Estimates, from a fitted model

The ML-estimated Debye temperature of CsAuF3 takes the value 145 K.
Example 2.3. Co3Ge2Te6 has an ML-estimated Debye temperature of 240 kelvins.
CaF3 has a room-temperature ML-estimated Debye temperature Θ_D of 317 K.
Fe0.911Si1.74Al0.26 [P4/mmm]'s ML-estimated Debye temperature θ_D is 903 K.